Estimates, from a fitted model

For each compound: ML-estimated volume per atom [Å³]; ML-estimated Debye temperature [K]
P2$_{1}$/c Cu$_{1.692}$Zn$_{0.188}$Mn$_{0.74}$Fe$_{0.38}$BO$_{5}$, 10.40 449
Re$_{0.38}$Mo$_{0.62}$, 15.22 372
NdMnPS, 20.7 276
K3Mn4C3O9F5, 13.26 396
CuSe$_{2}$Br, 25.2 178
HAsO$_{4}$N$_{2}$, 12.77 258
H7Te7ClO2, 19.57 171
CsNb$_{3}$MoO$_{11}$, 14.75 370
CsYRe$_{4}$H$_{8}$O$_{20}$, 13.68 234
KYO2, 15.93 463
Cmc2$_{1}$ Yb$_{2}$SrSb$_{2}$, 32.7 192
CaTi0.9998Sb0.0002O3, 11.21 638
NaTbGd$_{2}$GeS$_{7}$, 21.5 281
C2/c CdH$_{12}$C$_{2}$Br$_{4}$N$_{6}$, 13.15 205
LiCr$_{2}$FeSb$_{2}$O$_{8}$, 11.79 437
NdS2RhO, 17.00 312